Surrogate-model predictions

1. Al$_2$O$_3$(11$\bar{2}$0) (corundum type)–Ag(111) interface: surrogate r²SCAN+rVV10 (remark: this method failed a lab check: a work of adhesion's change between two substrates) work of separation 0.74 J/m²
2. Nb$_5$Si$_3$(110) [I4/mcm]/CdS(110) [F$\bar{4}$3m] stack: surrogate r²SCAN+rVV10 (remark: this method failed a lab check: work of separation) work of separation 2.33 J/m²
3. NbIr(101) [P4/mmm]/PdCoO$_2$(01$\bar{1}$5) [R$\bar{3}$m] stack: surrogate r²SCAN+rVV10 work of separation 3.59 J/m²
4. V$_3$Sn(111) [Pm$\bar{3}$n]/Cd(10$\bar{1}$1) [P6$_3$/mmc] stack: surrogate r²SCAN+rVV10 work of separation 2.51 J/m²
5. P63/mmc Hf2S(0001) on Pbcm TlF(100): surrogate r²SCAN+rVV10 (remark: this method failed a lab check: work of separation) work of separation 0.88 J/m²
6. wolframite-structured MgWO$_4$(010)–Nb(110) interface: surrogate r²SCAN+rVV10 (remark: this method failed a lab check: a work of adhesion's change between two substrates) work of separation 1.67 J/m²
7. R-3c MgCO3(10-14) on P-421m AgYTe2(100): surrogate r²SCAN+rVV10 work of separation 0.25 J/m²
8. PbO(100) [Pbcm]/Ca$_4$As$_2$O(101) [I4/mmm] stack: surrogate r²SCAN+rVV10 work of separation 0.57 J/m²